Estimated by a model fitted to DFT

ML-estimated hybrid DFT (HSE06) predicts that Li<sub>i</sub>–F<sub>i</sub> in o-HfO<sub>2</sub> [Pca2<sub>1</sub>, orthorhombic] (remark: shallow levels aren't counted) has a (+1/0) charge transition level above the VBM of 0.99 eV.
surrogate hybrid DFT (HSE06) gives P<sub>Si</sub>–Mg<sub>Si</sub> in 3C-SiC (remark: shallow levels aren't counted) a (+1/0) charge transition level above the VBM of 0.2 eV.
ML-predicted hybrid DFT (HSE06) gives N<sub>i</sub>–Ta<sub>Ca</sub> in α-CaF<sub>2</sub> (remark: shallow levels aren't counted) a (+3/+2) charge transition level above the VBM of 2.38 eV.
surrogate hybrid DFT (HSE06) predicts that Te on O's site next to interstitial F in alpha-quartz SiO2 [P3221] (remark: shallow levels aren't counted) has a (+3/+2) charge transition level above the VBM of 0.16 eV.
surrogate hybrid DFT (HSE06) predicts that Nb<sub>Mo</sub>–Ca<sub>Mo</sub> in molybdenite (MoS<sub>2</sub>) [P6<sub>3</sub>/mmc, hexagonal] (remark: shallow levels aren't counted) has a (-2/-3) charge transition level above the VBM of 1.15 eV.
ML-estimated hybrid DFT (HSE06) predicts that Na<sub>i</sub>–N<sub>i</sub> in gallium nitride (GaN) (remark: shallow levels aren't counted) has a (+1/0) charge transition level above the VBM of 1.81 eV.
estimated hybrid DFT (HSE06) predicts that Fe<sub>i</sub>–Co<sub>i</sub> in Si (remark: shallow levels aren't counted) has a (+1/0) charge transition level above the VBM of 1.02 eV.
estimated hybrid DFT (HSE06) predicts that O<sub>i</sub>–Cu<sub>Zr</sub> in monoclinic ordered Hf<sub>0.5</sub>Zr<sub>0.5</sub>O<sub>2</sub> [Pc, monoclinic] (ordered alloy) (remark: shallow levels aren't counted) has a (-1/-2) charge transition level above the VBM of 2.06 eV.
surrogate hybrid DFT (HSE06) predicts that Fe<sub>i</sub>–Nb<sub>Al</sub> in theta-Al<sub>2</sub>O<sub>3</sub> (remark: shallow levels aren't counted) has a (+1/0) charge transition level above the VBM of 4.33 eV.
ML-predicted hybrid DFT (HSE06) predicts that Ta<sub>W</sub>–B<sub>W</sub> in 2H-WS<sub>2</sub> [P6<sub>3</sub>/mmc, hexagonal] (remark: shallow levels aren't counted) has a (-1/-2) charge transition level above the VBM of 0.76 eV.
surrogate hybrid DFT (HSE06) predicts that V<sub>O</sub>–Se<sub>O</sub> in alpha-BeO (remark: shallow levels aren't counted) has a (-2/-4) charge transition level above the VBM of 8.92 eV.
estimated hybrid DFT (HSE06) predicts that V<sub>In</sub>–Ge<sub>In</sub> in indium phosphide (InP) (remark: shallow levels aren't counted) has an acceptor ionization energy (0/-1) of 0.43 eV.
ML-predicted hybrid DFT (HSE06) gives Sr<sub>La</sub>–As<sub>O</sub> in A-type La<sub>2</sub>O<sub>3</sub> (remark: shallow levels aren't counted) an acceptor ionization energy (0/-1) of 2.69 eV.
ML-hybrid DFT (HSE06) predicts that Fe<sub>Ge</sub>–C<sub>O</sub> in rutile GeO<sub>2</sub> [P4<sub>2</sub>/mnm, tetragonal] (remark: shallow levels aren't counted) has an acceptor ionization energy (0/-1) of 2.67 eV.
estimated hybrid DFT (HSE06) gives Li<sub>i</sub>–Si<sub>Zr</sub> in m-ZrO<sub>2</sub> (remark: shallow levels aren't counted) a (+1/-1) charge transition level above the VBM of 4.55 eV.
surrogate hybrid DFT (HSE06) predicts that Ti on Mg's site next to interstitial O in MgO [Fm-3m] (remark: shallow levels aren't counted) has an acceptor ionization energy (0/-1) of 4.56 eV.
ML-hybrid DFT (HSE06) gives Si<sub>N</sub>–Li<sub>Al</sub> in aluminum nitride (AlN) (remark: shallow levels aren't counted) a (+3/+2) charge transition level above the VBM of 1.46 eV.
ML-predicted hybrid DFT (HSE06) predicts that C on Cu's site next to Ca on Cu's site in Cu2O [Pn-3m] (remark: shallow levels aren't counted) has a (+2/+1) charge transition level above the VBM of 0.59 eV.
surrogate hybrid DFT (HSE06) gives Sc<sub>Y</sub>–S<sub>O</sub> in cubic Y<sub>2</sub>O<sub>3</sub> (remark: shallow levels aren't counted) a (-1/-2) charge transition level above the VBM of 5.62 eV.
estimated hybrid DFT (HSE06) predicts that Nb<sub>Sn</sub>–Mg<sub>Sn</sub> in rutile SnO<sub>2</sub> (remark: shallow levels aren't counted) has a (+1/0) charge transition level above the VBM of 0.51 eV.
ML-hybrid DFT (HSE06) gives O<sub>i</sub>–Cu<sub>i</sub> in β-Ga<sub>2</sub>O<sub>3</sub> [C2/m, monoclinic] (remark: shallow levels aren't counted) a (+2/+1) charge transition level above the VBM of 1.83 eV.
ML-predicted hybrid DFT (HSE06) gives N on O's site next to P on O's site in bixbyite In2O3 [Ia-3] (remark: shallow levels aren't counted) a (+2/0) charge transition level above the VBM of 2.3 eV.
ML-estimated hybrid DFT (HSE06) predicts that Ti<sub>Zn</sub>–Mo<sub>Zn</sub> in zinc selenide (ZnSe) (remark: shallow levels aren't counted) has a (+2/+1) charge transition level above the VBM of 1.06 eV.
estimated hybrid DFT (HSE06) gives K<sub>i</sub>–Cr<sub>i</sub> in gallium phosphide (GaP) (remark: shallow levels aren't counted) a (+1/0) charge transition level above the VBM of 1.93 eV.
ML-estimated hybrid DFT (HSE06) gives B on C's site next to interstitial Co in C [Fd-3m] (remark: shallow levels aren't counted) an acceptor ionization energy (0/-1) of 5.14 eV.
estimated hybrid DFT (HSE06) gives Si<sub>As</sub>–Re<sub>Ga</sub> in gallium arsenide (GaAs) (remark: shallow levels aren't counted) an acceptor ionization energy (0/-1) of 1.01 eV.
surrogate hybrid DFT (HSE06) predicts that Zr on Si's site next to interstitial C in beta-Si3N4 [P63/m] (remark: shallow levels aren't counted) has a (+1/0) charge transition level above the VBM of 2.04 eV.
estimated hybrid DFT (HSE06) predicts that H<sub>i</sub>–Cl<sub>i</sub> in alpha-SnO (remark: shallow levels aren't counted) has a (+2/0) charge transition level above the VBM of 0.11 eV.
ML-predicted hybrid DFT (HSE06) gives S<sub>As</sub>–Li<sub>B</sub> in cubic BAs [F-43m, cubic] (remark: shallow levels aren't counted) an acceptor ionization energy (0/-1) of 0.43 eV.
ML-estimated hybrid DFT (HSE06) gives Zn<sub>Zr</sub>–La<sub>Si</sub> in tetragonal ZrSiO<sub>4</sub> [I4<sub>1</sub>/amd, tetragonal] (remark: shallow levels aren't counted) a (+1/0) charge transition level above the VBM of 0.86 eV.
estimated hybrid DFT (HSE06) gives Se on N's site next to interstitial O in h-BN [P63/mmc] (remark: shallow levels aren't counted) an acceptor ionization energy (0/-1) of 2.03 eV.
ML-predicted hybrid DFT (HSE06) predicts that V<sub>Si</sub>–Be<sub>Hf</sub> in zircon-type HfSiO<sub>4</sub> (remark: shallow levels aren't counted) has a (-3/-6) charge transition level above the VBM of 3.72 eV.